At the ML-DFT-r2SCAN level, the VPt–Cd2SeTe(001) interface shows an areal energy density of the interface of 1.04 J/m2. According to ML-DFT-r2SCAN, K4O17Ru3ScSr6 (C2/c, no. 15) has a r2SCAN-calculated ε_inf of 4.64.